Task: estimate the ML-r2SCAN+rVV10 result for amorphous Nb₀.₉₄La₀.₀₆O₂.₄₄ (remark: a learned potential made the glass).
Answer: mass density ρ_m 4.31 g/cm³

Task: estimate the ML-HSE06 result for triclinic K₂La₃Mg₉Sb₄As₉ (#2).
Answer: estimated band gap 0.99 eV

Task: estimate the ML-r2SCAN+rVV10 with HSE06 band edges result for the trigonal hafnium disulfide (0001)/tetragonal barium tungstate (101) heterojunction.
Answer: VBO (film relative to the substrate) -0.05 eV

Q: What does ML-r2SCAN with HSE06 band edges give for Sb at the Si position (Sb_Si) in monoclinic InSiO₃ (#15) (in the growth regime where the defect forms most readily) (remark: further charges may be stable)?
A: The E_form (E_F at midgap) is 2.08 eV.

Task: estimate the ML-PBEsol result for monoclinic RbTlSc₄Te₈ (#12).
Answer: bulk elastic modulus 25.2 GPa

Task: estimate the ML-HSE06 result for Ba8Bi4Sc3GaO24 (Pm-3m).
Answer: estimated band gap 2.45 eV

Q: What does ML-r2SCAN give for NaSr7Mg14P21 (P-3m1)?
A: The effective mass of electrons is 0.51 mₑ.

Task: estimate the ML-r2SCANh result for orthorhombic Rb₄Ba₈Nb₆O₂₅ (#62).
Answer: static dielectric constant 24.5

Task: estimate the ML-r2SCAN result for the (010) surface of Cs16SrHg7I8Br24 (Cm).
Answer: surface energy σ 0.09 J/m²

Q: What does ML-r2SCAN give for LuSc in contact with amorphous zirconia (remark: a learned potential made the glass; this method failed a lab check)?
A: The effective workfunction Φ_eff is 3.59 eV.

Task: estimate the ML-r2SCAN result for amorphous Te34Hf33Si24La9 oxynitride with 25% N (remark: a learned potential made the glass).
Answer: low-frequency dielectric constant 16.3

Q: What does ML-r2SCAN give for amorphous Al₈₀B₁₅La₅ (remark: a learned potential made the glass)?
A: The mass density ρ_m is 3.61 g/cm³.